Si0.53125Ge0.34375Sn0.125/Sn on Si0.5Ge0.5(001) was studied in ML-HSE06 with spin–orbit coupling (remark: this method failed a lab check), where its electron barrier from the first layer into the second equals 0.08 eV.
In0.0625Al0.25Ga0.6875N/Al0.3125Ga0.6875N on GaN(0001) was studied in ML-HSE06 with spin–orbit coupling (remark: this method failed a lab check), where its electron barrier from the first layer into the second equals 0.26 eV.
Within ML-HSE06 with spin–orbit coupling, the Si₀.₂₅Ge₀.₆₈₇₅Sn₀.₀₆₂₅/Si₀.₂₈₁₂₅Ge₀.₇₁₈₇₅ heterojunction grown on Si₀.₇₅Ge₀.₂₅(001) (remark: this method failed a lab check) is found to have an electron barrier from the first layer into the second of 0.01 eV.
Within ML-HSE06 with spin–orbit coupling, Al0.75Ga0.25P/Zn0.0625Mg0.9375S on GaAs(001) (remark: this method failed a lab check) is found to have an electron barrier from the first layer into the second of 0.55 eV.